Estimated by a model fitted to DFT

We ran ML-HSE06 on Ga substituting for Si directly beside substitutional Li on the Si site in ZrSiO4 (I41/amd) and found that its binding energy (positive if they attract) (Ga_Si(-1) + Li_Si(0) → Ga_Si–Li_Si(-1)) is 0.31 eV.

We ran ML-predicted HSE06 on Mg on the Zr site paired with Nb replacing a Zr atom in monoclinic ZrO2 and found that its energy gain upon Mg_Zr(-2) + Nb_Zr(0) → Mg_Zr–Nb_Zr(-2) is 0.11 eV.

We ran estimated HSE06 on the first-neighbour pair formed by the Si-on-Hf substitution and S substituting for O in ferroelectric orthorhombic HfO2 (remark: shallow levels aren't counted) and found that its E_C − ε(+6/+4) is 5.07 eV.

We ran ML-predicted HSE06 on one C atom in an interstitial position paired with a single In vacancy at nearest-neighbour distance in bixbyite In2O3 (remark: shallow levels aren't counted) and found that its location of ε(+2/+1) above the valence band edge is 1.66 eV.

We ran ML-predicted HSE06 on the La_Al-F_i complex in sapphire (Al2O3) (remark: shallow levels aren't counted) and found that its +2/+1 level relative to the VBM is 0.35 eV.

We ran ML-HSE06 on a complex of one Se atom in place of a host Si atom and the S-on-Si substitution at nearest-neighbour separation in 4H-SiC and found that its energy gain upon S_Si(0) + Se_Si(0) → S_Si–Se_Si(0) is 0.97 eV.

We ran ML-HSE06 on substitutional Ca on the Hf sublattice paired with Ta at a Hf site in Hf0.5Zr0.5O2 in hafnia's polar orthorhombic form, with Hf and Zr in alternate (001) planes and found that its complex binding energy, Ca_Hf(-2) + Ta_Hf(+1) → Ca_Hf–Ta_Hf(-1) is 0.42 eV.

We ran ML-predicted HSE06 on the Mn_i-Mn_i pair in alpha-GaN (remark: shallow levels aren't counted) and found that its +3/+2 ionization level above the VBM is 0.8 eV.

When the Zr_Mg substitutional defect and a single Zn atom replacing Mg side by side in rock-salt MgO is calculated with ML-estimated HSE06, the pair binding energy (Zn_Mg(+1) + Zr_Mg(+2) → Zn_Mg–Zr_Mg(+3)) is -0.63 eV.

We ran surrogate HSE06 on Ti at a site normally held by Mo immediately neighbouring Ga on the S sublattice in bulk 2H-MoS2 and found that its Fermi-level-dependent binding energy at the conduction band's bottom is -0.64 eV.

When Sr substituting B and migrating via a B vacancy carrying total charge -4 in BN (zinc-blende) is calculated with ML-r2SCAN, the hopping barrier for long-range diffusion is 3.67 eV.

When a K interstitial beside substitutional Cl on the O sublattice in cubic Y2O3 (Ia-3) is calculated with ML-estimated HSE06, the binding energy (positive if they attract) (Cl_O(+1) + K_i(+1) → Cl_O–K_i(+2)) is -0.15 eV.

We ran ML-HSE06 on a Fe atom occupying a Zn site paired with a La atom occupying an In site in InGaZnO4 (P2/m) (an ordered alloy) and found that its energy released by the reaction Fe_Zn(+1) + La_In(0) → Fe_Zn–La_In(+1) is 0.11 eV.

We ran surrogate r2SCAN on the 0 state of Se on interstitial sites in α-quartz SiO2 and found that its migration barrier is 0.71 eV.